1. Fr2HgH4 [Pnma], neutral Hg vacancy, Hg-rich: ML-r2SCAN formation enthalpy 0.91 eV
2. MnCa2Ge2O7(2 0 1) surface [P-421m, #113]: ML-r2SCAN VBM depth below vacuum 4.48 eV